Q: What does ML-r²SCAN give for AlPdRh2 (Fm-3m)?
A: The plasma frequency ω_p is 5.1 eV.

Task: estimate the ML-r²SCAN result for As2CaCoMn (Cmm2).
Answer: plasma frequency ω_p 1.9 eV

Q: What does ML-r²SCAN give for CoRhTa6 (P4/mmm)?
A: The plasma frequency ω_p is 3.8 eV.

Task: estimate the ML-r²SCAN result for NbO6SbSc (P4_2nm).
Answer: plasma frequency ω_p 1.6 eV